Machine-learning estimates, not calculations

Task: estimate the ML-predicted HSE06 result for interstitial K next to interstitial Ni in C (Fd-3m).
Answer: E_bind for Fermi energy at mid-gap (positive means attraction) 0.38 eV

Task: estimate the estimated HSE06 result for a pair made of S substituting for O and interstitial Na in anatase TiO2 (I41/amd, #141).
Answer: E_bind for neutral defects (positive means attraction) -0.03 eV